# Surrogate-model predictions for possibly hypothetical materials

PoO₂ (P4₂/mnm) by ML-DFT-r2SCAN → specific heat at constant volume at 298 K 0.260 J g⁻¹ K⁻¹
SnO (Pnma) by ML-r2SCAN and r2SCAN+rVV10 → ε_ion 8.6
NbRuAs₂ (Pmc2₁) by ML-DFT-r2SCAN → longitudinal acoustic velocity 5.69 km s⁻¹
VPdF₅ (C2/c) by ML-r2SCAN+U → elastic constant C66 10.3 GPa
TiW₂B₄ (Immm) by ML-DFT-r2SCAN → Q_LSP (−ε′/ε″) at 633 nm 0.30
Cs₁₀Zn₆Ag₃Sn₂P₁₁ (Cmcm) by ML-r2SCAN shifted to the HSE06 gap + SOC → direct-transition absorption coefficient α(589 nm) 6.9 per μm
ScHfCo₄ (P4/mmm) by ML-DFT-r2SCAN → resistivity–mean free path product along the best axis 14.1 ×10⁻¹⁶ Ω m²
Rb4Mg3H10 (I4/mmm) by ML-r2SCAN shifted to the HSE06 gap → reciprocal dispersive power 23.9
ScLu₂CrO₆ (P1) by ML-r2SCAN+U and HSE06 → maximum shear piezoelectric response d_shear 5.5 pC/N
P3121 Se(10-10) on I-42d CdGeAs2(101), fit 2 by ML-r2SCAN+rVV10 → smallest cross-interface atomic separation 2.51 Å
BiP (C2/m) by ML-r2SCAN+rVV10 → volumetric mass density 7.22 g/cm³
Zr₆SnTe (Cm) by ML-DFT-r2SCAN → Fermi-level density of states 0.76 per eV per atom
MnRhSi₄ (I4/mcm) by ML-DFT-r2SCAN → Fermi-level spin polarization magnitude 0.4 %
MgRh₂O₄ (Pnma), temp. 300 K by ML-DFT-r2SCAN → 90% thermal conductivity accumulation frequency 268 cm⁻¹
Ta2MoCo (Fm-3m) by ML-DFT-r2SCAN → imaginary part of the relative permittivity at 633 nm 31.5
SrYF₅ (C2/c), S dopant on a F site, defect formation energy minimized over growth conditions by ML-r2SCAN with HSE06 band edges (remark: further charges may be stable) → E_form at the VBM (q = +2) -3.35 eV